Au(110) contact to 1L-WSi₂N₄
functional: ML-r2SCAN+rVV10 with HSE06 band edges
remark: this method failed a lab check
electron barrier: 1.26 eV

monolayer SnS2 on Rh(100)
functional: ML-r2SCAN+rVV10 with HSE06 band edges
remark: this method failed a lab check
electron barrier: 0.68 eV

monolayer MoSSe (S side down) on PdTe2
functional: ML-r2SCAN+rVV10 with HSE06 band edges
remark: this method failed a lab check
electron barrier: 0.49 eV

NiTe₂ contact to 1L-MoSSe (S side down)
functional: ML-r2SCAN+rVV10 with HSE06 band edges
remark: this method failed a lab check
electron barrier: 0.40 eV

Ir(100) contact to 1L-α-In₂Se₃ (tetrahedral In down)
functional: ML-r2SCAN+rVV10 with HSE06 band edges
remark: this method failed a lab check
electron barrier: 0.12 eV

TiN(100) contact to 1L-h-BN
functional: ML-r2SCAN+rVV10 with HSE06 band edges
remark: this method failed a lab check
electron barrier: 1.30 eV

CuZn(110) contact to 1L-PdS₂
functional: ML-r2SCAN+rVV10 with HSE06 band edges
remark: this method failed a lab check
electron barrier: 0.60 eV

HfSiS contact to 1L-HfS₂
functional: ML-r2SCAN+rVV10 with HSE06 band edges
remark: this method failed a lab check
electron barrier: 0.25 eV

VN(100) contact to 1L-HfS₂
functional: ML-r2SCAN+rVV10 with HSE06 band edges
remark: this method failed a lab check
electron barrier: 0.26 eV

monolayer SnS on Sb(0001)
functional: ML-r2SCAN+rVV10 with HSE06 band edges
remark: this method failed a lab check
electron barrier: 1.09 eV

Co(10-10) contact to 1L-arsenene
functional: ML-r2SCAN+rVV10 with HSE06 band edges
remark: this method failed a lab check
electron barrier: 0.82 eV

TiS₂ contact to 1L-PbI₂
functional: ML-r2SCAN+rVV10 with HSE06 band edges
remark: this method failed a lab check
electron barrier: 1.69 eV

Sc(0001) contact to 1L-Bi₂Te₃
functional: ML-r2SCAN+rVV10 with HSE06 band edges
remark: this method failed a lab check
electron barrier: -0.70 eV

Au(110) contact to 1L-ZrSe₃
functional: ML-r2SCAN+rVV10 with HSE06 band edges
remark: this method failed a lab check
electron barrier: 0.31 eV

VTe₂ contact to 1L-ZrS₂
functional: ML-r2SCAN+rVV10 with HSE06 band edges
remark: this method failed a lab check
electron barrier: 0.27 eV

monolayer SnSe on Co(10-10)
functional: ML-r2SCAN+rVV10 with HSE06 band edges
remark: this method failed a lab check
electron barrier: 0.52 eV

Pb(100) contact to 1L-MoSSe (Se side down)
functional: ML-r2SCAN+rVV10 with HSE06 band edges
remark: this method failed a lab check
electron barrier: 0.64 eV

NiSi₂(110) contact to 1L-ZrNCl
functional: ML-r2SCAN+rVV10 with HSE06 band edges
remark: this method failed a lab check
electron barrier: 0.27 eV

PtTe contact to 1L-InSe
functional: ML-r2SCAN+rVV10 with HSE06 band edges
remark: this method failed a lab check
electron barrier: 0.69 eV

NbSe₂ contact to 1L-Bi₂Te₃
functional: ML-r2SCAN+rVV10 with HSE06 band edges
remark: this method failed a lab check
electron barrier: 0.37 eV

Ga(010) contact to 1L-MoSSe (Se side down)
functional: ML-r2SCAN+rVV10 with HSE06 band edges
remark: this method failed a lab check
electron barrier: 0.92 eV

monolayer GeSe on CuZn(110)
functional: ML-r2SCAN+rVV10 with HSE06 band edges
remark: this method failed a lab check
electron barrier: 0.97 eV

monolayer HfS2 on Cu3Au(111)
functional: ML-r2SCAN+rVV10 with HSE06 band edges
remark: this method failed a lab check
electron barrier: 0.27 eV

Cu(110) contact to 1L-SnS
functional: ML-r2SCAN+rVV10 with HSE06 band edges
remark: this method failed a lab check
electron barrier: 0.72 eV

monolayer MoSSe (S side down) on Al(100)
functional: ML-r2SCAN+rVV10 with HSE06 band edges
remark: this method failed a lab check
electron barrier: 0.39 eV

Ru(11-20) contact to 1L-arsenene
functional: ML-r2SCAN+rVV10 with HSE06 band edges
remark: this method failed a lab check
electron barrier: 1.05 eV

As(01-12) contact to 1L-GeSe
functional: ML-r2SCAN+rVV10 with HSE06 band edges
remark: this method failed a lab check
electron barrier: 1.17 eV

Cu(100) contact to 1L-PbI₂
functional: ML-r2SCAN+rVV10 with HSE06 band edges
remark: this method failed a lab check
electron barrier: -0.16 eV

NbC(100) contact to 1L-Bi₂Se₃
functional: ML-r2SCAN+rVV10 with HSE06 band edges
remark: this method failed a lab check
electron barrier: -0.89 eV

monolayer PtSe2 on CuZn(110)
functional: ML-r2SCAN+rVV10 with HSE06 band edges
remark: this method failed a lab check
electron barrier: 0.89 eV

TiS₂ contact to 1L-SnSe
functional: ML-r2SCAN+rVV10 with HSE06 band edges
remark: this method failed a lab check
electron barrier: 1.56 eV

Ru(0001) contact to 1L-HfS₂
functional: ML-r2SCAN+rVV10 with HSE06 band edges
remark: this method failed a lab check
electron barrier: 0.41 eV